Values estimated by a neural network (not simulated directly)

When cubic LiI(100) on orthorhombic MgTi2O5(001) is calculated with ML-r2SCAN+rVV10 (remark: this method failed a lab check), the ideal work of separation (W_sep) is 0.62 J/m².
When cubic YB12(110) on cubic MgO(100), lattice match 2 is calculated with ML-r2SCAN+rVV10 (remark: this method failed a lab check), the ideal work of separation (W_sep) is 1.24 J/m².
We ran ML-r2SCAN+rVV10 on orthorhombic Sb2Se3(100) on cubic Lu2O3(110) (remark: this method failed a lab check) and found that its ideal work of separation (W_sep) is 0.57 J/m².
When orthorhombic Na3AgO2(001) on trigonal MgO2H2(0001) is calculated with ML-r2SCAN+rVV10 (remark: this method failed a lab check), the ideal work of separation (W_sep) is 0.72 J/m².
We ran ML-r2SCAN+rVV10 on cubic LuNiSb(110) on GaSe(0001) (P-6m2) (remark: this method failed a lab check) and found that its ideal work of separation (W_sep) is 0.51 J/m².
When cubic Nb3Au(110) on rhombohedral CaCN2(01-12) is calculated with ML-r2SCAN+rVV10 (remark: this method failed a lab check), the ideal work of separation (W_sep) is 1.41 J/m².
When P63/mmc Cr2AlC(0001) on R-3 Te4O9(0001) is calculated with ML-r2SCAN+rVV10 (remark: this method failed a lab check), the ideal work of separation (W_sep) is 2.87 J/m².
When Fm-3m LiI(100) on P63/mmc LaSeF(10-10) is calculated with ML-r2SCAN+rVV10 (remark: this method failed a lab check), the ideal work of separation (W_sep) is 0.49 J/m².
We ran ML-r2SCAN+rVV10 on tetragonal NiF2(100) on cubic ZnTe(110) (remark: this method failed a lab check) and found that its ideal work of separation (W_sep) is 0.50 J/m².
We ran ML-r2SCAN+rVV10 on P6/mmm AlB2(10-11) on Fm-3m Li2O(111) (remark: this method failed a lab check) and found that its ideal work of separation (W_sep) is 0.63 J/m².
We ran ML-r2SCAN+rVV10 on Fm-3m Au(111) on P-4m2 Ga2AsP(112) [zincblende (110)], fit 4 (remark: this method failed a lab check) and found that its ideal work of separation (W_sep) is 1.32 J/m².
When cubic ThO2(111) on hexagonal MnTe(10-12) is calculated with ML-r2SCAN+rVV10 (remark: this method failed a lab check), the ideal work of separation (W_sep) is 0.65 J/m².
We ran ML-r2SCAN+rVV10 on cubic TbZn(110) on hexagonal CdS(10-10) (remark: this method failed a lab check) and found that its ideal work of separation (W_sep) is 1.65 J/m².
When Cmcm Ca3VN3(100) on R-3m B6As(01-12) is calculated with ML-r2SCAN+rVV10 (remark: this method failed a lab check), the ideal work of separation (W_sep) is 2.06 J/m².
We ran ML-r2SCAN+rVV10 on cubic Cr(111) on cubic PrH2(111) (remark: this method failed a lab check) and found that its ideal work of separation (W_sep) is 2.18 J/m².
We ran ML-r2SCAN+rVV10 on cubic Pd(111) on tetragonal CuInSe2(101) (remark: this method failed a lab check) and found that its ideal work of separation (W_sep) is 1.88 J/m².
When cubic KMgF3(100) on tetragonal CuAlS2(110) is calculated with ML-r2SCAN+rVV10 (remark: this method failed a lab check), the ideal work of separation (W_sep) is 0.58 J/m².
We ran ML-r2SCAN+rVV10 on orthorhombic FeAl3Si2(110) on cubic InP(100) (remark: this method failed a lab check) and found that its ideal work of separation (W_sep) is 2.03 J/m².
We ran ML-r2SCAN+rVV10 on cubic TiC(100) on hexagonal CrSb(10-10), lattice match 2 (remark: this method failed a lab check) and found that its ideal work of separation (W_sep) is 1.18 J/m².
We ran ML-r2SCAN+rVV10 on tetragonal AgAuF4(100) on tetragonal Mo3B2(100) (remark: this method failed a lab check) and found that its ideal work of separation (W_sep) is 4.10 J/m².
When monoclinic Cu6Sn5(100) on tetragonal ZnP2(001), lattice match 2 is calculated with ML-r2SCAN+rVV10 (remark: this method failed a lab check), the ideal work of separation (W_sep) is 1.06 J/m².
We ran ML-r2SCAN+rVV10 on tetragonal TiSb2(110) on cubic TbZn(110) (remark: this method failed a lab check) and found that its ideal work of separation (W_sep) is 2.35 J/m².
We ran ML-r2SCAN+rVV10 on cubic Rh(111) on tetragonal MgH2(101) (remark: this method failed a lab check) and found that its ideal work of separation (W_sep) is 2.45 J/m².
We ran ML-r2SCAN+rVV10 on tetragonal CuGaSe2(110) on monoclinic Cu2SnS3(010) (remark: this method failed a lab check) and found that its ideal work of separation (W_sep) is 1.27 J/m².